compound & symmetry & case & functional & remark & result \\
\hline
Zn(0001) on LaOCl(001) (matlockite structure) & - & - & ML-r²SCAN+rVV10 with HSE06 band edges & - & barrier height ΦBn 1.7 eV \\
orthorhombic La₂O₅ & Pmmn, #59 & - & ML-r²SCAN+U+rVV10 & without LO-TO splitting & highest Γ-point phonon frequency 1080 1/cm \\
monoclinic NaZnPO₄ (sodium zinc phosphate) & P2₁/c, #14 & F substituting for O & ML-r²SCAN with HSE06 band edges & further charges may be stable & donor level (+1/0) above Ev 4.1 eV \\
InAlAs₂(001)–LaRu₂ interface & - & - & ML-r2SCAN meta-GGA & - & interfacial energy σ -1.3 J/m² \\